formula & method & remark & ideal work of separation (W$_{sep}$) [J m-2] \\
\hline
film of Ta(110) on Li$_3$PO$_4$(010) (lithiophosphate type) & ML-r²SCAN+rVV10 & this method failed a lab check & 0.8 \\
film of Sr(111) on CoSi$_2$(110) (fluorite type) & ML-r²SCAN+rVV10 & this method failed a lab check & 2.4 \\
film of Hf(0001) on AlN(11$\bar{2}$0) (wurtzite type) & ML-r²SCAN+rVV10 & this method failed a lab check & 2.7 \\
film of Ag(001) on LiTaO$_3$(11$\bar{2}$0) (lithium niobate type) & ML-r²SCAN+rVV10 & this method failed a lab check & 0.7 \\
film of TiAl(101) on Si-terminated Mo$_3$Si(110) (A15 type) & ML-r²SCAN+rVV10 & this method failed a lab check & 3.7 \\
film of K(110) on Ti-terminated Ti$_2$SnC(0001) (211 MAX type) & ML-r²SCAN+rVV10 & this method failed a lab check & 1.1 \\
film of Rh(001) on BaO-terminated BaTiO$_3$(001) (cubic perovskite type) & ML-r²SCAN+rVV10 & this method failed a lab check & 1.0 \\
film of Bi(0001) on Ta$_2$C(01$\bar{1}$2) (anti-CdI2 type) & ML-r²SCAN+rVV10 & this method failed a lab check & 2.0 \\
film of Zn(0001) on Hf-terminated SrHfO$_3$(101) (orthorhombic perovskite type) & ML-r²SCAN+rVV10 & this method failed a lab check & 0.9 \\
film of Rh(111) on Ta$_2$O$_5$(100) (B-type pentoxide type) & ML-r²SCAN+rVV10 & this method failed a lab check & 1.3 \\
film of In(101) on Nb$_2$C(0001) (anti-CdI2 type) & ML-r²SCAN+rVV10 & this method failed a lab check & 3.1 \\
Fe(110) on ZrSi2(001) (C49 structure) & ML-r²SCAN+rVV10 & this method failed a lab check & 3.8 \\
Pt3Sn(111) on ZrO2(101) (tetragonal zirconia structure) & ML-r²SCAN+rVV10 & this method failed a lab check & 1.0 \\
film of Cr(110) on PbO(001) (litharge type) & ML-r²SCAN+rVV10 & this method failed a lab check & 1.0 \\
film of Ni(001) on NbSi$_2$(11$\bar{2}$1) (C40 type) & ML-r²SCAN+rVV10 & this method failed a lab check & 4.5 \\
film of Cu$_3$Au(111) on Ta-terminated Ta$_2$N(0001) (ε-Fe2N type) & ML-r²SCAN+rVV10 & this method failed a lab check & 4.3 \\